{"compound": "crystalline NbVN2/HfO2 interface, with 7 interfacial O atoms per nm²", "method": "ML-DFT (r2SCAN)", "remark": "a learned potential made the glass", "unrelaxed work of adhesion [J/m²]": 3.98}
{"compound": "crystalline PtW/HfO2 interface, with 2 interfacial O atoms per nm²", "method": "ML-DFT (r2SCAN)", "remark": "a learned potential made the glass", "unrelaxed work of adhesion [J/m²]": 2.95}